Estimates for ideal, clean interfaces

{"formula": "Pn-3m Ag2O(110) on F-43m YPtSb(110)", "xc": "ML-r2SCAN+rVV10", "work of separation W_sep [J/m²]": 2.5}
{"formula": "P4/mmm TiAl(101) on R-3c NaNO3(0001)", "xc": "ML-r2SCAN+rVV10", "remark": "this method failed a lab check: work of separation", "work of separation W_sep [J/m²]": 3}
{"formula": "I4/mmm TiAl3(112) on Fm-3m Cs2SnCl6(100)", "xc": "ML-r2SCAN+rVV10", "remark": "this method failed a lab check: work of separation", "work of separation W_sep [J/m²]": 0.3}
{"formula": "CoSi2(111) on Nb5Se4(110)", "xc": "ML-r2SCAN+rVV10", "work of separation W_sep [J/m²]": 1.5}
{"formula": "BaNb4O6(001) on TaIr3(110)", "xc": "ML-r2SCAN+rVV10", "work of separation W_sep [J/m²]": 2}
{"formula": "In2Si2O7(010) on RbDyO2(10-11)", "xc": "ML-r2SCAN+rVV10", "work of separation W_sep [J/m²]": 1.4}
{"formula": "Fm-3m Ir(110) on Ibam Ti6Ge5(010)", "xc": "ML-r2SCAN+rVV10", "work of separation W_sep [J/m²]": 5.7}
{"formula": "K(110) on top of MoB2(01−12)", "xc": "ML-r2SCAN+rVV10", "remark": "this method has passed no lab check, and failed one on pairs that react", "work of separation W_sep [J/m²]": 1.3}
{"formula": "NbAs2(20-1) on ferroelectric orthorhombic HfO2(100)", "xc": "ML-r2SCAN+rVV10", "remark": "this method failed a lab check: work of separation", "work of separation W_sep [J/m²]": 1}
{"formula": "Fm-3m Ag(110) on F-43m CdSe(111)A", "xc": "ML-r2SCAN+rVV10", "remark": "this method failed a lab check: work of separation", "work of separation W_sep [J/m²]": 1}
{"formula": "BaSrTi2O6(100) [perovskite (110)] on CdF2(110)", "xc": "ML-r2SCAN+rVV10", "work of separation W_sep [J/m²]": 1.5}
{"formula": "NbP(103) on TaSi2(10-10)", "xc": "ML-r2SCAN+rVV10", "work of separation W_sep [J/m²]": 2.8}
{"formula": "La(001) on CaF2(110) (fluorite structure)", "xc": "ML-r2SCAN+rVV10", "remark": "this method failed a lab check: a work of adhesion's change between two substrates", "work of separation W_sep [J/m²]": 0.6}
{"formula": "P6/mmm LaGa2(0001) on P-3m1 Sb2Te(0001)", "xc": "ML-r2SCAN+rVV10", "work of separation W_sep [J/m²]": 2}
{"formula": "Ca(111) on top of Y2SiO5(001)", "xc": "ML-r2SCAN+rVV10", "remark": "this method failed a lab check: a work of adhesion's change between two substrates", "work of separation W_sep [J/m²]": 1.1}
{"formula": "P6/mmm VB2(10-12) on P2/c ZnWO4(111)", "xc": "ML-r2SCAN+rVV10", "remark": "this method failed a lab check: work of separation", "work of separation W_sep [J/m²]": 2}
{"formula": "Mo3Te4(10-11) on Al(100)", "xc": "ML-r2SCAN+rVV10", "work of separation W_sep [J/m²]": 0.9}
{"formula": "I4/mcm W5Si3(110) on Pnnm CaBr2(110)", "xc": "ML-r2SCAN+rVV10", "remark": "this method failed a lab check: work of separation", "work of separation W_sep [J/m²]": 0.6}
{"formula": "SrBiO3(10-1) on RbDyO2(0001)", "xc": "ML-r2SCAN+rVV10", "work of separation W_sep [J/m²]": 0.5}
{"formula": "Im-3m Fe(100) on P21/c Co2Al9(001)", "xc": "ML-r2SCAN+rVV10", "work of separation W_sep [J/m²]": 4.2}
{"formula": "TlI(111) on AgGaSe2(110)", "xc": "ML-r2SCAN+rVV10", "work of separation W_sep [J/m²]": 0.4}
{"formula": "Ni3Sn4(20-1) on cubic HfO2(111)", "xc": "ML-r2SCAN+rVV10", "remark": "this method failed a lab check: work of separation", "work of separation W_sep [J/m²]": 0.6}
{"formula": "Pt(100) on MnTiO3(0001)", "xc": "ML-r2SCAN+rVV10", "remark": "this method failed a lab check: work of separation", "work of separation W_sep [J/m²]": 1.3}
{"formula": "ScSb(100) on MgSiAs2(101)", "xc": "ML-r2SCAN+rVV10", "remark": "this method failed a lab check: work of separation", "work of separation W_sep [J/m²]": 0.8}